the body-centered cubic Na(111)/orthorhombic Sr2Si(100) interface was studied in ML-r2SCAN+rVV10, where its shortest distance across the interface equals 3.06 Å.

Within ML-r2SCAN+rVV10, P-3m1 La2O3(01-11) on I4/mmm Ba2ZnN2(001) is found to have a shortest distance across the interface of 2.52 Å.

Within ML-r2SCAN+rVV10, the cubic ZnSe(111)A/rhombohedral RbLuO2(0001) interface is found to have a shortest distance across the interface of 3.59 Å.

the cubic GaSb(110)/cubic MgAl2O4(110) interface, lattice match 2 was studied in ML-r2SCAN+rVV10, where its shortest distance across the interface equals 1.91 Å.

the rhombohedral KPrO2(0001)/tetragonal CuAlS2(101) interface was studied in ML-r2SCAN+rVV10, where its shortest distance across the interface equals 3.19 Å.

the body-centered cubic Li(100)/cubic GaAs(110) interface was studied in ML-r2SCAN+rVV10, where its shortest distance across the interface equals 2.47 Å.

Within ML-r2SCAN+rVV10, R-3c AlF3(10-14) on P42/mnm IrO2(100), fit 2 is found to have a shortest distance across the interface of 1.87 Å.

Within ML-r2SCAN+rVV10, I4/mmm ZrH2(101) on P6/mmm TaB2(10-11) is found to have a shortest distance across the interface of 1.93 Å.